Pr6As2PTe3 [Fmmm]
functional: ML-r²SCAN+rVV10
mean sound speed: 2.77 km/s

Zr₃N₂Se [P6₃/mmc, No. 194]
functional: ML-r²SCAN
mean sound speed: 4.48 km/s

SrNi₄GeP₂ [P4/mmm, No. 123]
functional: ML-r²SCAN
mean sound speed: 2.81 km/s

Ca₃Ag₄Ga₂ intermetallic [I4mm, No. 107]
functional: ML-r²SCAN
mean sound speed: 2.06 km/s

YScPd₄Pt₂ intermetallic [P6̄m2, No. 187]
functional: ML-r²SCAN
mean sound speed: 2.44 km/s

Sc₃CF₅ [C2/c, No. 15]
functional: ML-r²SCAN
mean sound speed: 4.18 km/s

ruthenium molybdenum germanide (Ru₂MoGe) [P4/mmm, No. 123]
functional: ML-r²SCAN
mean sound speed: 3.82 km/s

TaTiBe₂V₄C₆ [P1, No. 1]
functional: ML-r²SCAN
mean sound speed: 5.70 km/s

mercury molybdenum sulfide (HgMo₃S₆) [P6₃22, No. 182]
functional: ML-r²SCAN+rVV10
mean sound speed: 2.53 km/s

erbium chromium fluoride (ErCrF₆) [Fm3̄m, No. 225]
functional: ML-r²SCAN+U
mean sound speed: 3.65 km/s

TaZn₃In₃Rh₄W [P4mm, No. 99]
functional: ML-r²SCAN
mean sound speed: 2.63 km/s

Y₄PtNa₃ intermetallic [Imm2, No. 44]
functional: ML-r²SCAN
mean sound speed: 2.05 km/s